Approximate values from a learned model (not calculations)

formula; symmetry; system; functional; remark; result
BaP10; Cmc21; S_{P} center; ML-r2SCAN with HSE06 band edges; further charges may be stable; (+/0) level relative to the valence band maximum 1.25 eV
VTe2/ML ZrS3 junction; -; -; ML-r2SCAN+rVV10; -; unrelaxed work of adhesion 0.30 J m⁻²
Sn(100)/ML MoSi2N4 junction; -; -; ML-r2SCAN+rVV10; -; unrelaxed work of adhesion 0.32 J m⁻²
Sn6V5Ti10Ta3; P1; -; ML-DFT-r2SCAN; -; ρ(300 K) 219 μΩ cm
Si0.1875Ge0.8125/Si0.9375Sn0.0625 heterojunction, pseudomorphic on Si(110); -; -; ML-HSE06 + spin-orbit coupling; this method failed a lab check; valence band lineup (Si0.1875Ge0.8125 measured from Si0.9375Sn0.0625) 0.60 eV
C15H12BrNO; P21; -; ML-r2SCAN+rVV10; -; electron effective mass m* 6.1 m_0
SiHf7Zr8O32 (110) surface; I-42m; -; ML-DFT-r2SCAN; -; surface formation energy 1.57 J m⁻²
Co (cobalt); I4/mmm; dilute solid solution of chromium; ML-DFT-r2SCAN; -; enthalpy of solution from the pure element 0.35 eV
P63/mmc GaS(0001) on F-43m LiAlGe(100); -; -; ML-r2SCAN+rVV10 with HSE06 band edges; -; valence band lineup (GaS measured from LiAlGe) -2.01 eV
Cu11SbTe6Se4 (0001) surface; P63mc; -; ML-r2SCAN+D4; -; work function 5.15 eV
CuHf6Te2; P-62m; -; ML-DFT-r2SCAN; -; ρ(300 K) 62 μΩ cm
AlCu3Te2I2 (001) surface; P-4m2; -; ML-DFT-r2SCAN; -; ionization potential 4.94 eV
Al5Lu3Te12; Ia-3d; neutral v_{Te} center, Te-rich growth conditions; ML-DFT-r2SCAN; -; formation energy 2.41 eV
Pna21 LiB3O5(100) on P42/nmc ZrO2(001); -; -; ML-r2SCAN+rVV10 with HSE06 band edges; -; valence band lineup (LiB3O5 measured from ZrO2) -0.31 eV
Al3LuO6; C2; v_{O} center, growth conditions most conducive to defect formation; ML-r2SCAN with HSE06 band edges; further charges may be stable; E_form (E_F at midgap) 0.24 eV
Sn2OF2; C2/m; -; ML-DFT-HSE06; -; predicted band gap 3.07 eV
InSb(110)/NaErS2(0001) heterojunction; -; -; ML-r2SCAN+rVV10 with HSE06 band edges; 4f levels left out; valence band lineup (InSb measured from NaErS2) 0.01 eV
FeMnSi; Pnma; iron diffusing interstitially, path: the easiest; ML-r2SCAN on a learned potential's paths; -; migration barrier 0.78 eV
Ra2P2S6; Imm2; -; ML-DFT-r2SCAN; -; modulus of elasticity in shear 12.0 GPa
Fm-3m Ir(111) on P-3m1 Pr2O2Se(0001); -; -; ML-r2SCAN+rVV10 with HSE06 band edges; "this method failed a lab check; 4f levels left out"; barrier height Φ_Bn 1.89 eV
NbLiAg2O4; P21/c; temperature: 300; ML-DFT-r2SCAN; -; direction-averaged phonon thermal conductivity of the isotopically pure crystal at room temperature from the Boltzmann transport equation with r2SCAN 1.44 W/m-K
amorphous Se21Ge12S67; -; -; ML-r2SCAN+D3; a learned potential made the glass; ΔE_form -0.04 eV/atom
amorphous 50.3ZnO–21.4In2O3–23.9SiO2–4.4Al2O3 (mol%); -; -; ML-r2SCAN+rVV10; a learned potential made the glass; per-atom formation energy -2.08 eV/atom
TaCs3Se4; Pnma; -; ML-r2SCAN and r2SCAN+rVV10; -; high-frequency relative permittivity 3.83
amorphous 63TeO2–37SiO2 (mol%); -; -; ML-r2SCAN+rVV10; a learned potential made the glass; ρ 4.54 g/cm³
amorphous Si0.87Y0.13O1.008N0.618; -; -; an ML model of a learned potential; -; ρ 2.98 g/cm³
La6GeSn2 (331) surface; Fm-3m; -; ML-r2SCAN+rVV10; -; surface formation energy 0.95 J m⁻²
Li4Fe2Si3O10; C2/c; -; ML-r2SCAN+U; without LO-TO splitting; highest optical phonon frequency at Γ 1042 1/cm
V3Al2Ca3O12; Ia-3d; -; ML-r2SCAN+U; -; bulk elastic modulus 155 GPa
Al3YN4; P63mc; -; ML-DFT-r2SCAN; -; m_h 2.74 m_0
Cu(111) deposited on Nd2O2Te(103); -; -; ML-r2SCAN+rVV10 with HSE06 band edges; "this method failed a lab check; 4f levels left out"; barrier height Φ_Bn 0.95 eV
Au(111) on a X1 oxyorthosilicate-type La2SiO5(100) substrate; -; -; ML-r2SCAN+rVV10 with HSE06 band edges; -; barrier height Φ_Bn 3.83 eV